compound  symmetry  case  functional  remark  result
GaSiAsO5  Cmcm  -  ML-r2SCAN meta-GGA  -  mh 2.43 m_e
trigonal gallium arsenate (0001) contacted by cubic nickel(111)  -  -  ML-r²SCAN+rVV10 with HSE06 band edges  this method failed a lab check  n-type Schottky barrier 0.92 eV
(20-23) TiTe surface  P63/mmc, #194  -  ML-RPBE  -  RPBE adsorption energy of H -0.28 eV
Zr3Ti on top of hafnium oxide  -  -  ML-r2SCAN meta-GGA  a learned potential made the glass; this method failed a lab check  effective work function 3.54 eV
Pd2PtIn  P4/mmm, #123  -  ML-r2SCAN meta-GGA  -  modulus of rigidity (G) 51 GPa
a-Ca0.71Ta0.23La0.06O1.38  -  -  ML-r²SCAN+rVV10  a learned potential made the glass  material density 4.70 g cm⁻³
AlAsSe2S2  P1  -  ML-r²SCAN and r²SCAN+rVV10  -  electronic contribution to the dielectric constant 5.96
amorphous Al43Zn26Hf23Ga8 oxide  -  -  ML-r²SCAN+rVV10  a learned potential made the glass  energy of formation from the elements -2.91 eV per atom
film of lead(001) on yttrium fluoride (111)  -  -  ML-r²SCAN+rVV10  this method failed a lab check  work of separation 0.30 J/m²
Nb8Se  Fmmm, #69  neutral Nb vacancy, Nb-rich  ML-r2SCAN meta-GGA  -  formation energy 1.83 eV
TaIr2Pd  F-43m, #216  -  ML-r2SCAN meta-GGA  -  bulk resistivity at room temperature 24.3 uOhm cm
V7Ga  I4/mmm, #139  -  ML-r2SCAN meta-GGA  -  estimated band-gap energy 0.00 eV